All results below come from a machine-learned surrogate that estimates what the named method would give; none is a calculation or measurement. Some random noise has been added.

In surrogate r2SCAN, the segregation energy associated with F at an interstitial site at the interface of RhSi (FeSi type) on Ge(001) (remark: an idealized interface) is about -1.1 eV.
In the case of substitutional P on the Si site at the interface between Mo2C (ζ-Fe2N type) and SiGe(001) (remark: an idealized interface), the segregation energy from surrogate r2SCAN is -1.3 eV.
We consider Ti at an interstitial site at the buried interface of Cr-covered SiGe(110) (remark: an idealized interface), for which the surrogate r2SCAN dopant segregation energy (best interface site relative to the semiconductor interior, negative if the interface is preferred) is -2.0 eV.
With exchange and correlation described by surrogate r2SCAN, the segregation energy per atom (most stable interface position minus a position inside the semiconductor) for the Sc interstitial where Co (hcp) meets SiGe(110) (remark: an idealized interface) is -2.29 eV.
Turning to a single Cu interstitial at the plane of contact between HfGe and Si(110) (remark: an idealized interface), the surrogate r2SCAN minimum segregation energy (interface minus semiconductor interior, at the most favourable site) amounts to -1.4 eV.
The entry for In substituting for Si at the buried interface of Ga-covered Si(110) (remark: an idealized interface) records the surrogate r2SCAN energy of segregation (dopant at the optimal interface site minus dopant in the semiconductor) as about -0.6 eV.
